Crystal; Space group; System; Functional; Remark; Result
tetragonal Ba₆Pt₅; I4/mmm, tetragonal; (001) facet; ML-DFT (r2SCAN); -; vacuum work function 2.5 eV
Sc₃CoC₄/GaSb(110) interface; -; -; ML-DFT (r2SCAN); -; areal energy density of the interface 0.2 J/m2
melt-quenched amorphous Nb₀.₇₂Sn₀.₂₈O₂.₃₆; -; -; ML-r2SCAN+rVV10; a learned potential made the glass; volumetric mass density 4.8 g/cm^3
tetragonal HfO₂(101)/tetragonal HfO₂(101) heterojunction; -; -; ML-r2SCAN+rVV10 with HSE06 band edges; -; barrier height for holes going from the film to the substrate 0.1 eV
melt-quenched amorphous Sb₀.₁₆Te₀.₆₈Se₀.₁₆; -; -; an ML model of a learned potential; -; volumetric mass density 5.8 g/cm^3
cubic CaSiO₃; Pm-3m, cubic; (110) facet; ML-DFT (r2SCAN); -; specific surface energy 1.2 J/m2
trigonal VIn₂AsO₈; P3₁21, trigonal; -; ML-DFT (r2SCAN); -; clamped-ion dielectric permittivity ε(∞) 4.0
CaZr₀.₅Sn₀.₅O₃/KTaO₃ on Ba₀.₅Sr₀.₅TiO₃(001); -; -; an ML model of a dielectric-dependent hybrid+SOC; this method failed a lab check; barrier height for holes going from CaZr₀.₅Sn₀.₅O₃ to KTaO₃ -0.4 eV
trigonal GaAsO₄; P3₁21, trigonal; Ge_As; ML-hybrid DFT (HSE06); further charges may be stable; (0/-1) thermodynamic transition level above the valence band edge 1.7 eV
amorphous Si66Mg34 oxynitride with 24% N; -; -; an ML model of a learned potential; -; volumetric mass density 2.7 g/cm^3
monoclinic Ta₂W₂C₃; C2/m, monoclinic; -; ML-DFT (r2SCAN); -; shear elastic modulus 159 GPa
melt-quenched amorphous Ge₀.₃₅Si₀.₀₇Se₀.₅₈; -; -; ML-hybrid DFT (HSE06); a learned potential made the glass; predicted band gap excluding tail states 2.2 eV
orthorhombic Ba₅Mg₂Zn₅Sb₁₀Pd₃; Pmm2, orthorhombic; -; ML-DFT (r2SCAN); -; predicted band-gap energy 0.0 eV
Sn3In on amorphous Al2O3; -; -; ML-DFT (r2SCAN); "a learned potential made the glass; this method failed a lab check"; Φ_m,eff 4.2 eV
monoclinic Ni₂Ga₄O₉; Cc, monoclinic; -; ML-r2SCAN+U+rVV10; -; bulk modulus K 214 GPa
monoclinic C₆H₄AgAsO₂; P2₁/c, monoclinic; -; ML-r2SCAN+rVV10; -; hole effective mass m_h* 3 mₑ